Estimates from a network trained on simulations for materials that may not exist (not first-principles results).

Within ML-r2SCAN with HSE06's shift, glassy Ga₃₃In₄Se₆₃ (remark: a learned potential made the glass; this method failed a lab check) is found to have an estimated Tauc gap of 1.67 eV.
Cr at the Nb position in Ca₄Nb₂O₉ (P2₁/c) was studied in ML-HSE06 (remark: further charges may be stable), where its transition level above valence band (0/-1) equals 1.82 eV.
Within ML-r2SCAN, Y₆Zr₂Zn₂SnRh₃ (Cm) is found to have a phonon-limited resistivity at 300 K of 130 μΩ cm.
glassy 88.3MgO-11.7Y₂O₃ (mol%) was studied in ML-r2SCAN (remark: a learned potential made the glass), where its formation energy equals -2.92 eV/atom.
Within ML-r2SCAN with hybrid band edges, amorphous B₀.₈Al₀.₂O₁.₅ deposited on 4H-SiC (remark: a learned potential made the glass; this method failed a lab check) is found to have an electron barrier of 2.98 eV.
ZnPa₂O₆ (P3̄1m) (evaluated at temperature T = 300 K) was studied in ML-r2SCAN, where its isotopically pure lattice thermal conductivity equals 2.41 W/(m K).
La2ThSi6CN10 (Cmm2) was studied in ML-HSE06, where its estimated band gap equals 3.53 eV.
Within ML-HSE06, Rb₂CuTaTe₂Se₂ (Fdd2) is found to have an estimated band gap of 2.34 eV.
Within ML-r2SCAN+rVV10, YGa₂(0001) deposited on CaF₂(111) (remark: this method failed a lab check) is found to have a work of separation of 0.77 J/m².
Within ML-r2SCAN, YNb₃O₆ (C2/m) is found to have an estimated band gap of 0.62 eV.
Nb₂OsH₂ (I4/mmm) was studied in ML-r2SCAN, where its plasma frequency equals 5.38 eV.
Ag(111)/CaTiO₃(100) was studied in ML-r2SCAN+rVV10 with HSE06 band edges, where its electron barrier equals 0.29 eV.
AlN(101̄0) grown on cubic C(110) was studied in ML-r2SCAN+rVV10 with HSE06 band edges, where its valence offset (film less substrate) equals -1.49 eV.
Al at the Ge position in Cu₂ZnGeS₄ (I4̄2m) (growth conditions giving the lowest defect formation energy) was studied in ML-r2SCAN with HSE06 band edges (remark: further charges may be stable), where its formation energy with Fermi level in mid gap equals 0.18 eV.
Cs₃AsO₃ (R3̄c) was studied in ML-r2SCAN, where its bulk modulus equals 19.7 GPa.
Within ML-r2SCAN, Y₃FeIrAu (P6₃/mmc) is found to have an estimated band gap of 0.00 eV.
the β-AlIn₀.₂₅Ga₀.₇₅O₃/β-AlGaO₃ heterojunction, coherently strained to (2̄01)-oriented β-Ga₂O₃ was studied in an ML model of a dielectric-dependent hybrid with spin–orbit coupling (remark: this method failed a lab check), where its electron barrier from the first layer into the second equals 0.18 eV.
K₆IrRh₅ (Cmmm) was studied in ML-r2SCAN, where its formation energy equals 0.24 eV/atom.
Within ML-r2SCAN+rVV10 with HSE06 band edges, Pd(111)/zinc blende-structured SiC(110) is found to have an electron barrier of 0.89 eV.
Within ML-r2SCAN+rVV10, Cs5NaBr4 (P1) is found to have a hole mass of 3.7 m_e.
Within ML-r2SCAN, AgBiCl₄(010) surface (P2/c) is found to have a surface energy of 0.13 J/m2.
amorphous Te54La42Ge4 oxide was studied in ML-r2SCAN with HSE06's shift (remark: a learned potential made the glass; this method failed a lab check), where its estimated Tauc gap equals 3.82 eV.
Within ML-HSE06, Cs₁₆Th₄Hf₃O₁₂ (P4̄3n) is found to have a formation energy of -1.71 eV/atom.
GeS (R3m) was studied in ML-r2SCAN, where its formation energy equals -0.18 eV/atom.